In place of calculations or measurements, all entries below give a machine-learned model's estimate of what the named method would yield. Some random noise has been added.

For Cl on the O sublattice directly beside interstitial Pd in Cu2O, the pair binding energy (energy of the isolated neutral defects minus that of the neutral pair) expected from estimated HSE06 is about 1.4 eV.
The table lists the estimated HSE06 neutral complex binding energy for the Ca_Mg substitutional defect adjacent to an interstitial Ni atom in MgO as 1.55 eV.
According to estimated HSE06, the neutral-state binding energy for the first-neighbour pair formed by one C atom in place of a host S atom and the V_Mo defect in bulk 2H-MoS2 equals about 1.2 eV.
For the pair dissociation energy (energy needed to split the neutral pair into isolated neutral defects) of a pair of adjacent defects in monolayer WS2 comprising N at a site normally held by S and Te substituting for S, estimated HSE06 yields 1.0 eV.
